Estimates, from a fitted model

For each compound: ML-estimated tensile modulus [GPa]; ML-estimated bulk modulus [GPa]; ML-estimated Debye temperature Θ_D [K]; ML-estimated indentation hardness [GPa]; ML-estimated heat conductivity [W/(m K)]
HfIn₂ 119 89 240 2.27 19.9
Zr2SnSi 174 121 370 6.4 22.8
Si₃SbH₆S 19.1 11.5 220 1.95 3.38
ZrCO₄ (I4₁/amd) 208 186 640 10.4 10.7
ErAsO₄ 160 144 440 6.6 9.2
Fe₁.₃Rh₁.₇Si 207 220 360 6.8 16.8
Ti₀.₃₉Ta₀.₅₂₂Cr₀.₀₅₈V₀.₀₃C 496 290 660 34.1 18.8
Nb₀.₁₅Ti₀.₈₄Cr₁.₄₁Au₀.₆ 192 169 370 7.3 6.2
MoNbHf 147 173 270 4.40 26.8
Fe₃.₂₂Ge₀.₇₈O₀.₉₅ 158 147 370 6.4 6.3
TiC₀.₈₈₂₇N₀.₀₂₇₃ 462 242 920 28.1 39.1
MnInFe₂ 133 101 310 3.77 9.0
Ag₂.₈SnAu₀.₂ 70 88 190 2.78 50
O12Y 27.7 17.7 260 2.09 1.47
Fe₀.₇₄Ni₀.₂₆Pt 217 220 300 2.74 57
Ni₃.₀₄Al₀.₇₉₂In₀.₀₈₈Ta₀.₀₈ 214 181 450 4.01 19.9